Learned estimates of DFT results for known or invented materials (not first-principles results):

crystal  symmetry  method  result
CO(SeO3)  Pnma  ML-HSE06 hybrid DFT  predicted least direct gap 5.57 eV
CoFeIr$_{6}$  No. 123  ML-r2SCAN meta-GGA  permittivity at 633 nm (ε2) 41.9
BaMg$_{2}$Si$_{2}$O$_{7}$  No. 15  ML-r2SCAN meta-GGA  mean phonon frequency 447 cm-1
Sc$_{6}$Ge$_{3}$SO$_{2}$  No. 12  ML-r²SCAN+rVV10  Young's modulus 136 GPa
CdTa$_{2}$O$_{6}$  No. 62  ML-r²SCAN shifted to the HSE06 gap  birefringence at long wavelengths 0.075
Ba$_{3}$SrHf$_{14}$O$_{32}$  No. 148  ML-r2SCAN meta-GGA  predicted band gap with spin-orbit coupling 4.62 eV
Cs$_{2}$MgSnO$_{4}$  No. 82  ML-r2SCAN meta-GGA  distance to the next conduction band 2.80 eV
Ba$_{2}$ScS$_{3}$  No. 12  ML-r²SCAN+rVV10  density 4.26 g/cm³